# A fitted model's guesses for real and hypothetical materials (not simulated directly)

With an ML model of a dielectric-dependent hybrid with spin–orbit coupling, we obtain for the interface of β-Ga0.75Al1.25O3 with β-Al1.25In0.5Ga0.25O3 on a (−201) β-Al1.25Ga0.75O3 substrate (remark: this method failed a lab check) a hole barrier from the first layer into the second of -0.50 eV.
With an ML model of a dielectric-dependent hybrid with spin–orbit coupling, we obtain for the interface of SrHfO3 with KTaO3 on a (001) SrTiO3 substrate (remark: this method failed a lab check) a hole barrier from the first layer into the second of -0.05 eV.
With an ML model of a dielectric-dependent hybrid with spin–orbit coupling, we obtain for the interface of SrHfO3 with BaHfS3 on a (001) SrTiO3 substrate (remark: this method failed a lab check) a hole barrier from the first layer into the second of -0.28 eV.
With an ML model of a dielectric-dependent hybrid with spin–orbit coupling, we obtain for the interface of Ba0.5Ca0.5Hf0.5Sn0.5O3 with KTaO3 on a (001) SrZr0.25Ti0.75O3 substrate (remark: this method failed a lab check) a hole barrier from the first layer into the second of -0.34 eV.
Calculations on CaSnO3/Ba0.5Pb0.5Zr0.75Ge0.25O3 on SrHf0.25Ti0.75O3(001) with an ML model of a dielectric-dependent hybrid with spin–orbit coupling (remark: this method failed a lab check) yield a hole barrier from the first layer into the second of -1.41 eV.
With an ML model of a dielectric-dependent hybrid with spin–orbit coupling, we obtain for the interface of YScO3 with SrTiO3 on a (001) CaZr0.5Ge0.5O3 substrate (remark: this method failed a lab check) a hole barrier from the first layer into the second of -0.19 eV.
Calculations on the interface of PbTi0.75Sn0.25O3 with SrSn0.5Hf0.5O3 on a (001) SrZr0.75Hf0.25O3 substrate with an ML model of a dielectric-dependent hybrid with spin–orbit coupling (remark: this method failed a lab check) yield a hole barrier from the first layer into the second of 1.45 eV.
With an ML model of a dielectric-dependent hybrid with spin–orbit coupling, we obtain for β-Al0.75Ga1.25O3/β-InGaO3 on β-Al0.5Ga1.5O3(001) (remark: this method failed a lab check) a hole barrier from the first layer into the second of -0.46 eV.
With an ML model of a dielectric-dependent hybrid with spin–orbit coupling, we obtain for the interface of CaHfO3 with BaTi0.5Zr0.5O3 on a (001) PbTiO3 substrate (remark: this method failed a lab check) a hole barrier from the first layer into the second of -0.23 eV.
With an ML model of a dielectric-dependent hybrid with spin–orbit coupling, we obtain for the interface of NaSbO3 with Sr0.5Ba0.5TiO3 on a (001) NdGaO3 substrate (remark: this method failed a lab check) a hole barrier from the first layer into the second of -1.26 eV.
Calculations on the interface of LaLuO3 with BiScO3 on a (001) LaScO3 substrate with an ML model of a dielectric-dependent hybrid with spin–orbit coupling (remark: this method failed a lab check) yield a hole barrier from the first layer into the second of -0.39 eV.
With an ML model of a dielectric-dependent hybrid with spin–orbit coupling, we obtain for the interface of Pb0.5Sr0.5ZrO3 with Pb0.5Sr0.5TiO3 on a (001) BaHf0.75Sn0.25O3 substrate (remark: this method failed a lab check) a hole barrier from the first layer into the second of -0.10 eV.
With an ML model of a dielectric-dependent hybrid with spin–orbit coupling, we obtain for KNbO3/LaGa0.5In0.5O3 on SrHf0.5Ti0.5O3(001) (remark: this method failed a lab check) a hole barrier from the first layer into the second of 0.21 eV.
Calculations on the interface of PbGeO3 with K0.5Na0.5Ta0.5Nb0.5O3 on a (001) NdScO3 substrate with an ML model of a dielectric-dependent hybrid with spin–orbit coupling (remark: this method failed a lab check) yield a hole barrier from the first layer into the second of 0.82 eV.
With an ML model of a dielectric-dependent hybrid with spin–orbit coupling, we obtain for the interface of NaNbO3 with LaIn0.5Al0.5O3 on a (001) BaHf0.75Sn0.25O3 substrate (remark: this method failed a lab check) a hole barrier from the first layer into the second of 0.40 eV.
Calculations on the interface of β-Al0.25In0.5Ga1.25O3 with β-Ga1.75In0.25O3 on a (010) β-Al0.75Ga1.25O3 substrate with an ML model of a dielectric-dependent hybrid with spin–orbit coupling (remark: this method failed a lab check) yield a hole barrier from the first layer into the second of 0.20 eV.
With an ML model of a dielectric-dependent hybrid with spin–orbit coupling, we obtain for the interface of Pb0.5Ba0.5SnO3 with PbSnO3 on a (001) BaHf0.25Ti0.75O3 substrate (remark: this method failed a lab check) a hole barrier from the first layer into the second of -0.47 eV.
Calculations on the interface of KSb0.5Ta0.5O3 with NaSb0.25Nb0.75O3 on a (001) LaAl0.5Sc0.5O3 substrate with an ML model of a dielectric-dependent hybrid with spin–orbit coupling (remark: this method failed a lab check) yield a hole barrier from the first layer into the second of -0.33 eV.
With an ML model of a dielectric-dependent hybrid with spin–orbit coupling, we obtain for the interface of Ag0.5K0.5TaO3 with BiScO3 on a (001) Ba0.5Ca0.5Hf0.5Ti0.5O3 substrate (remark: this method failed a lab check) a hole barrier from the first layer into the second of -0.62 eV.
With an ML model of a dielectric-dependent hybrid with spin–orbit coupling, we obtain for KNbO3/KTa0.5Nb0.5O3 on KTaO3(001) (remark: this method failed a lab check) a hole barrier from the first layer into the second of 0.11 eV.
With an ML model of a dielectric-dependent hybrid with spin–orbit coupling, we obtain for the interface of β-Ga0.5Al1.5O3 with β-Al1.25In0.25Ga0.5O3 on a (−201) β-Ga2O3 substrate (remark: this method failed a lab check) a hole barrier from the first layer into the second of -0.25 eV.
Calculations on the interface of LaSc0.75Al0.25O3 with SrTi0.5Zr0.5O3 on a (001) LaInO3 substrate with an ML model of a dielectric-dependent hybrid with spin–orbit coupling (remark: this method failed a lab check) yield a hole barrier from the first layer into the second of 0.11 eV.
Calculations on the interface of Sr0.5Ba0.5ZrO3 with BaSnO3 on a (001) KTa0.5Sb0.5O3 substrate with an ML model of a dielectric-dependent hybrid with spin–orbit coupling (remark: this method failed a lab check) yield a hole barrier from the first layer into the second of 0.26 eV.
With an ML model of a dielectric-dependent hybrid with spin–orbit coupling, we obtain for the interface of Pb0.5Sr0.5SnO3 with BiSc0.75Ga0.25O3 on a (001) Sr0.5Pb0.5TiO3 substrate (remark: this method failed a lab check) a hole barrier from the first layer into the second of -0.34 eV.
With an ML model of a dielectric-dependent hybrid with spin–orbit coupling, we obtain for the interface of BiScO3 with SrSn0.75Hf0.25O3 on a (001) BiScO3 substrate (remark: this method failed a lab check) a hole barrier from the first layer into the second of 1.39 eV.
With an ML model of a dielectric-dependent hybrid with spin–orbit coupling, we obtain for the interface of β-AlGaO3 with β-Al1.5In0.25Ga0.25O3 on a (010) β-Al1.5Ga0.5O3 substrate (remark: this method failed a lab check) a hole barrier from the first layer into the second of 0.19 eV.
With an ML model of a dielectric-dependent hybrid with spin–orbit coupling, we obtain for the interface of SrSn0.25Hf0.75O3 with KTaO3 on a (001) BaZr0.75Sn0.25O3 substrate (remark: this method failed a lab check) a hole barrier from the first layer into the second of -0.58 eV.
With an ML model of a dielectric-dependent hybrid with spin–orbit coupling, we obtain for β-Ga2O3/β-Al0.5In0.5GaO3 on β-Al0.5Ga1.5O3(010) (remark: this method failed a lab check) a hole barrier from the first layer into the second of -0.27 eV.
With an ML model of a dielectric-dependent hybrid with spin–orbit coupling, we obtain for BaZr0.5Ti0.5O3/BaSn0.5Ge0.5O3 on La0.5Y0.5Ga0.75In0.25O3(001) (remark: this method failed a lab check) a hole barrier from the first layer into the second of 0.07 eV.
Calculations on the interface of BiSc0.5Al0.5O3 with Pb0.5Ba0.5TiO3 on a (001) PrScO3 substrate with an ML model of a dielectric-dependent hybrid with spin–orbit coupling (remark: this method failed a lab check) yield a hole barrier from the first layer into the second of -0.14 eV.
With an ML model of a dielectric-dependent hybrid with spin–orbit coupling, we obtain for the interface of β-Ga0.75Al1.25O3 with β-In0.5Al1.5O3 on a (001) β-In0.25Ga1.75O3 substrate (remark: this method failed a lab check) a hole barrier from the first layer into the second of 0.11 eV.
With an ML model of a dielectric-dependent hybrid with spin–orbit coupling, we obtain for the interface of BaGe0.5Hf0.5O3 with Ca0.5Ba0.5HfO3 on a (001) K0.5Ag0.5Ta0.25Nb0.75O3 substrate (remark: this method failed a lab check) a hole barrier from the first layer into the second of 0.13 eV.